Zr3Co2Zn3 (space group P-62m) was studied in ML-r²SCAN, where its estimated E_g^SOC equals 0.00 eV.

Within ML-HSE06, InPSr3 (space group C2/m) is found to have an estimated E_g^SOC of 0.02 eV.

Within ML-HSE06, La2MgFeO6 (space group R3) is found to have an estimated E_g^SOC of 1.63 eV.

Bi2O21Se6 (space group P-1) was studied in ML-r²SCAN, where its estimated E_g^SOC equals 3.30 eV.

Within ML-HSE06, CaClO4Sc (space group I4/mmm) is found to have an estimated E_g^SOC of 4.47 eV.

BeMgS3Zn (space group P2_1) was studied in ML-r²SCAN+rVV10, where its estimated E_g^SOC equals 3.85 eV.

Dy11Ni4In9 (space group Cmmm) was studied in ML-r²SCAN (remark: 4f levels left out), where its estimated E_g^SOC equals 0.00 eV.

Within ML-HSE06, CoMnPd6 (space group Fm-3m) is found to have an estimated E_g^SOC of 0.07 eV.